Surrogate-model predictions

[ML-estimated r2SCAN+rVV10] film of Fm3̄m Pt(110) on P6₃mc InN(112̄0) (remark: this method failed a lab check: work of separation): work of separation per unit area = 2.8 J/m²
[ML-estimated r2SCAN+rVV10] Fd-3m SrPd2(111) on F-43m ZnS(110) (remark: this method failed a lab check: work of separation): work of separation per unit area = 1.1 J/m²
[ML-estimated r2SCAN+rVV10] film of Cmcm Sr₃Sn₂O₇(100) on Pm3̄m CsPbBr₃(110): work of separation per unit area = 0.4 J/m²
[ML-estimated r2SCAN+rVV10] film of Pm3̄m ScRh₃(100) on P3̄m1 Ta₂C(101̄0): work of separation per unit area = 6.3 J/m²
[ML-estimated r2SCAN+rVV10] film of Fm3̄m La(110) on Fm3̄m ErSb(100): work of separation per unit area = 1.6 J/m²
[ML-estimated r2SCAN+rVV10] film of Pnma PdSi(101) on Fm3̄m LaSe(100): work of separation per unit area = 1.8 J/m²
[ML-estimated r2SCAN+rVV10] film of P2₁/c Ba₃P₁₄(010) on Fm3̄m KBr(100): work of separation per unit area = 0.2 J/m²
[ML-estimated r2SCAN+rVV10] film of Pnma Ni₂Si(100) on C2/c GdNbO₄(010) (remark: this method failed a lab check: work of separation): work of separation per unit area = 1.3 J/m²
[ML-estimated r2SCAN+rVV10] film of P6̄m2 MoP(101̄1) on I4/mmm TaNi₂(112): work of separation per unit area = 4.4 J/m²
[ML-estimated r2SCAN+rVV10] film of P6/mmm YSi₂(101̄1) on P4₂/n Zr₃Si(110): work of separation per unit area = 3.2 J/m²
[ML-estimated r2SCAN+rVV10] P-6m2 TaN(11-20) on P-3m1 Er2O2Se(0001) (remark: this method failed a lab check: work of separation): work of separation per unit area = 2.3 J/m²
[ML-estimated r2SCAN+rVV10] film of Fm3̄m Au(111) on I4̄ BPO₄(100) (remark: this method failed a lab check: work of separation): work of separation per unit area = 0.3 J/m²
[ML-estimated r2SCAN+rVV10] P-6m2 NbN(10-11) on P63/mmc AlTi4N3(0001): work of separation per unit area = 4 J/m²
[ML-estimated r2SCAN+rVV10] P63mc ZnO(10-10) on Fm-3m SrSe(100): work of separation per unit area = 0.9 J/m²
[ML-estimated r2SCAN+rVV10] film of Pmn2₁ TaIrTe₄(001) on P2₁/c Ba₂Bi₂O₅(100) (remark: this method failed a lab check: work of separation): work of separation per unit area = 0.3 J/m²
[ML-estimated r2SCAN+rVV10] film of P6₃/mcm Hf₅Si₃(0001) on R3̄m YOF(0001) (remark: this method failed a lab check: work of separation): work of separation per unit area = 1 J/m²